Neural-network predictions for real and hypothetical materials (not first-principles results).

ML-r2SCAN+rVV10 run on SrSm2Se4 [I-42d] (remark: 4f levels left out) finished: predicted electronic band gap = 2.18 eV
ML-r2SCAN+D4 run on VAsO4 [P21/m] finished: predicted electronic band gap = 1.86 eV
ML-r2SCAN+U run on AlH5C6OCl2 [P-1] finished: predicted electronic band gap = 3.86 eV
ML-r2SCAN+rVV10 run on NaAlSe2 [I-42d] finished: predicted electronic band gap = 3.33 eV
ML-r2SCAN+U run on Cu5CoSc6O13 [P3m1] finished: predicted electronic band gap = 0.83 eV
ML-r2SCAN run on Cu14Sc14O37 [P1] finished: predicted electronic band gap = 0.08 eV
ML-r2SCAN run on Sr4Ge5P5Ir6 [Fm-3m] finished: predicted electronic band gap = 0.00 eV
ML-r2SCAN run on BaSr2Sc2O6 [I4/mmm] finished: predicted electronic band gap = 2.88 eV
ML-r2SCAN run on TaWMo2 [Fm-3m] finished: predicted electronic band gap = 0.00 eV
ML-r2SCAN run on Tl2MoS6 [Aea2] finished: predicted electronic band gap = 1.09 eV
ML-r2SCAN run on Pd2Ru2Pt2Au [P1] finished: predicted electronic band gap = 0.00 eV
ML-r2SCAN run on Pt3SiSb2 [I4/mmm] finished: predicted electronic band gap = 0.00 eV